About these data: all values are estimated by a machine-learned model of the named method and are neither calculated nor measured. Some random noise has been added.

The short answer is that the estimated HSE06 neutral-state binding energy for the nearest-neighbour pair of an extra Zr atom between lattice sites and an extra O atom between lattice sites in AlAs is 2.53 eV.
[estimated HSE06] The complex binding energy (sum of the two neutral formation energies minus that of the neutral pair) for substitutional Ni on the Mo site directly beside an adsorbed Co atom in monolayer MoS2 is about 3.40 eV.
Evaluating the neutral-state binding energy for the W vacancy in WSe2 (P63/mmc) after capturing Li at an interstitial site with estimated HSE06 gives 2.01 eV.
The short answer is that the estimated HSE06 defect-pair binding energy (all species neutral, positive for attraction) for the 1NN complex of C on the O sublattice with an interstitial vanadium atom in rutile SnO2 is 4.6 eV.
For TiO2 (P42/mnm) with Mo occupying one Ti site sitting right next to an extra W atom between lattice sites, the estimated HSE06 pair stabilization energy (energy saved by combining two neutral defects into a neutral complex) is 2.5 eV.
